Rough figures, taken from calculations and perturbed at random

With approximate r2SCAN, we obtain for Ga_Zn–V_Zn pair in the -1 charge state in ZnTe [F-43m] (zinc-blende) a rate-limiting migration barrier (in all three dimensions) of 1.52 eV. With approximate r2SCAN, we obtain for phosphorus migration by the interstitial mechanism in BeO [P63mc] (wurtzite, charge +5) (remark: In r2SCAN another form that isn't compact lies up to 0.1 eV below the one that the barrier counts from) a migration enthalpy (within the (0 0 1) plane) of 3.48 eV.